formula & space group & functional & result \\
\hline
tetragonal Ti2NiAl3As4 & P-4m2 & ML-r²SCAN & minimum plasma frequency 1.33 eV \\
BaGaPdO4F & C2/c & ML-r²SCAN & sum of infrared (IR) band intensities 4950 km/mol \\